Formula, Symmetry, Method, Density of states at the Fermi level with spin-orbit coupling [per eV per atom]
Sn4PtZn3Ca2, #115, ML-r2SCAN, 0.33
V2NiCu2Te6, #2, ML-r²SCAN+rVV10, 0.34
Mn2Rh4GaAs, Pmm2, ML-r2SCAN, 0.29
Ga2Ir3Nb, #123, ML-r2SCAN, 0.30